| Formula | Symmetry | System | Theory | Isotopically pure lattice thermal conductivity [W/(m K)] |
|---|---|---|---|---|
| Tl2SeO4 | P212121 | at 300 K | ML-DFT-r2SCAN | 0.40 |
| rhombohedral YMoS3 | R-3 | at 300 K | ML-r2SCAN+rVV10 | 4.8 |